Neural-network predictions:

When Ca3PdN3 (Pc) is calculated with ML-r2SCAN, the color coordinate L* is 58.

We ran ML-DD-RSH-CAM on a hydrogen interstitial (H$_{\mathrm{i}}$) in orthorhombic scandium molybdate (remark: further charges may be stable) and found that its (0/+1) charge transition level below the CBM is 1.6 eV.

When the Ga-Pt-Pb compound Ga$_{4}$Pt$_{7}$Pb (P$\bar{1}$, No. 2) is calculated with ML-r2SCAN, the ρλ product along the best axis is 15 ×10⁻¹⁶ Ω m².

When BiCdO3 (R3) is calculated with ML-r2SCAN, the hole polaron effective mass is 7 m₀.

We ran ML-r2SCAN on silver scandium chromium oxide (AgScCr$_{2}$O$_{8}$) (I$\bar{4}$m2, No. 119) and found that its energy separation between the two lowest conduction bands is 0.6 eV.

When cobalt vanadium oxide (CoV$_{3}$O$_{9}$) (C2/c, No. 15) is calculated with ML-r2SCAN, the conduction-band polaron binding energy is 212 meV.

We ran ML-HSE06 on a promethium-on-sodium substitution (Pm$_{\mathrm{Na}}$) in sodium zinc phosphide (NaZnP) (P4/nmm, No. 129) (remark: further charges may be stable; 4f levels left out) and found that its (0/+1) charge transition level below the CBM is 0.2 eV.

We ran ML-r²SCAN+rVV10 on La18Mg2SiAs6Se9 (C2/m) and found that its E$_{form}$ (SOC) is -1.9 eV/atom.

When CrSbTe$_{4}$ (C2/m, No. 12) is calculated with ML-r²SCAN+rVV10, the absolute spin polarisation at the Fermi level is 2 %.

We ran ML-r2SCAN on calcium zirconium oxide (Ca$_{4}$Zr$_{3}$O$_{10}$) (Pbca, No. 61) and found that its elastic constant C$_{11}$ is 251 GPa.

We ran ML-r²SCAN shifted to the HSE06 gap on AsI$_{2}$Li$_{5}$S$_{3}$ (P2$_{1}$2$_{1}$2$_{1}$, No. 19) and found that its refractive index n (λ = 589 nm) is 2.1.

When yttrium rhodium arsenide (YRh$_{5}$As$_{2}$) (Immm, No. 71) is calculated with ML-r2SCAN, the longitudinal speed of sound is 5.3 km s⁻¹.

When K3SbSe3 (C2/m) is calculated with ML-r²SCAN+rVV10, the phonon free energy at 600 K is -227 meV/atom.

We ran ML-r2SCAN on the La-Zr compound La$_{2}$Zr$_{3}$ (R$\bar{3}$m, No. 166) and found that its reflectivity (450 nm) is 65 %.

We ran ML-r²SCAN+rVV10 on BPH4 (Pmmn) and found that its magnetization M is 0.00 μ_B/atom.

When AgCo$_{4}$Ir$_{4}$Mn$_{4}$Si$_{3}$ (P4mm, No. 99) is calculated with ML-r2SCAN, the absolute spin polarisation at the Fermi level is 62 %.

We ran ML-r2SCAN on the Ta-Al-In-Ag compound Ta$_{3}$Al$_{2}$In$_{3}$Ag$_{2}$ (Pmn2$_{1}$, No. 31) and found that its hyperbolic spectral bandwidth Δ(ħω) is 0.00 eV.

We ran ML-r2SCAN on Ag$_{3}$Be$_{3}$Pt$_{6}$Sc$_{2}$Y$_{8}$ (Fmmm, No. 69) and found that its electronic density of states at the Fermi level N(E$_{F}$) is 0.65 per eV per atom.

When the V-Pt-Mo compound V$_{2}$Pt$_{4}$Mo$_{3}$ (P$\bar{3}$m1, No. 164) is calculated with ML-r2SCAN, the elastic constant C$_{11}$ is 442 GPa.

We ran ML-r²SCAN+rVV10 and r²SCAN on PtCr2O8 (C2/m) and found that its polaron-renormalized electron effective mass is 1.3 m₀.

We ran ML-HSE06 on Tl2Mg2SnS6 (C2/m) and found that its predicted band-gap energy (incl. SOC) is 1.3 eV.

We ran ML-r²SCAN+U shifted to the HSE06 gap on GeMg$_{2}$MnMo$_{2}$O$_{10}$ (P$\bar{1}$, No. 2) and found that its predicted absorption edge offset above E$_{g}$ is 0.10 eV.

When titanium tungsten germanide (Ti$_{2}$WGe) (P4/mmm, No. 123) is calculated with ML-r2SCAN, the electronic density of states at the Fermi level N(E$_{F}$) is 0.49 per eV per atom.

We ran ML-HSE06 on the (152) surface of SrZn7Cd9Se12S5 (Imm2) (from the bulk band edges) and found that its electron affinity is 4.3 eV.

When LiCrGeO4 (P4322) is calculated with ML-r²SCAN+U and HSE06, the absolute value of the hydrostatic piezoelectric charge coefficient is 0.0 pC/N.

When HfS$_{2}$(0001) [P$\bar{3}$m1] grown on ZnGa$_{2}$O$_{4}$(110) [Fd$\bar{3}$m] is calculated with ML-r²SCAN+rVV10, the interface dipole barrier is -0.1 eV.

When C$_{11}$H$_{10}$N$_{4}$Se$_{3}$ (P$\bar{1}$, No. 2) is calculated with ML-r²SCAN+SOC, the coefficient α of the linear-in-k spin splitting in the conduction band is 0.000 eV Å.

We ran ML-HSE06+SOC on the junction between Al$_{x}$Ga$_{1-x}$Sb (x = 0.8125) and In$_{0.625}$Al$_{0.25}$Ga$_{0.125}$As$_{0.6875}$Sb$_{0.3125}$ (substrate: Al$_{0.0625}$Ga$_{0.9375}$Sb(001)) and found that its predicted band gap of In$_{0.625}$Al$_{0.25}$Ga$_{0.125}$As$_{0.6875}$Sb$_{0.3125}$ is 0.51 eV.

When a neutral manganese-site vacancy (V$_{\mathrm{Mn}}$) in Mn-Fe-Sn compound Mn$_{2}$FeSn (Imm2, No. 44) (Mn-rich growth conditions) is calculated with ML-r2SCAN, the change in total magnetic moment is 3.8 μB.

When the Zr-Rh-Ag compound ZrRhAg$_{2}$ (P4/nmm, No. 129) is calculated with ML-r2SCAN, the reflectivity (450 nm) is 51 %.

When the La-Ni-Ir compound La$_{5}$NiIr$_{2}$ (Cmcm, No. 63) is calculated with ML-r2SCAN, the ρλ product along the best axis is 22 ×10⁻¹⁶ Ω m².

We ran ML-r²SCAN+rVV10 on TiS5 (Cmcm) and found that its characteristic Debye temperature Θ is 299 K.